Estimates from a network trained on simulations (not simulated directly):

LaAgZnAl [F-43m, #216]
functional: ML-DFT (r2SCAN)
free-carrier plasma frequency: 5.46 eV

Ba₄Pd₃Zn [Pmm2, #25]
functional: ML-DFT (r2SCAN)
free-carrier plasma frequency: 2.72 eV

SrTiAu₂ [Pnma, #62]
functional: ML-DFT (r2SCAN)
free-carrier plasma frequency: 2.05 eV

Nb2MoMn2 [P4/mbm]
functional: ML-DFT (r2SCAN)
ħω_p (r²SCAN): 3.30 eV

Y₃CoSi₂ [Pnma, #62]
functional: ML-DFT (r2SCAN)
free-carrier plasma frequency: 1.45 eV

YHf7Sc2Ti2N12 [P1]
functional: ML-DFT (r2SCAN)
free-carrier plasma frequency: 5.40 eV

Ti2Pt2W [P4/mbm]
functional: ML-DFT (r2SCAN)
free-carrier plasma frequency: 3.73 eV

LaMn₂C₂ [Fddd, #70]
functional: ML-DFT (r2SCAN)
free-carrier plasma frequency: 2.21 eV

Rh₅AgSn₂ [P4/mmm, #123]
functional: ML-DFT (r2SCAN)
free-carrier plasma frequency: 3.82 eV

Y₃Ti₅Ge₂Bi₂Ir₃ [P4/nmm, #129]
functional: ML-DFT (r2SCAN)
free-carrier plasma frequency: 2.14 eV

Nb2ZnIn [P4/mmm]
functional: ML-DFT (r2SCAN)
free-carrier plasma frequency: 4.96 eV

Zr₃In₂C₂ [P-3m1, #164]
functional: ML-DFT (r2SCAN)
free-carrier plasma frequency: 3.95 eV